- non-crystalline Se₀.₃₃Ge₀.₂₇Sb₀.₂₂Si₀.₁₂S₀.₀₆: an ML model of a learned potential density 4.43 g/cm³
- amorphous Si80Al17Sr3 oxide: an ML model of a learned potential density 2.31 g/cm³
- amorphous Al52Sb42Y6 oxynitride with 40% N: an ML model of a learned potential density 4.42 g/cm³
- amorphous Ge15Sb7Se78: an ML model of a learned potential density 4.23 g/cm³
- non-crystalline Si₀.₅₅Ta₀.₃₃Al₀.₁₂O₂.₁: an ML model of a learned potential density 3.81 g/cm³
- non-crystalline S₀.₇₂Sb₀.₁₈Ge₀.₁: an ML model of a learned potential density 3.13 g/cm³
- non-crystalline As₀.₄S₀.₃₉Ga₀.₁₂Al₀.₀₉: an ML model of a learned potential density 3.57 g/cm³
- non-crystalline As₀.₄₁Se₀.₃₆S₀.₁₈Si₀.₀₅: an ML model of a learned potential density 3.72 g/cm³